LiLa3 [Cmmm], (021) surface by an ML model of the study of adsorption in HSE06+D4 (starting from r2SCAN's structures) => HCOO adsorption energy (HSE06+D4) -3.88 eV
GaSiSb [P-42m], (110) surface by ML-RPBE => energy of hydrogen adsorption with the revised Perdew–Burke–Ernzerhof (RPBE) functional -0.18 eV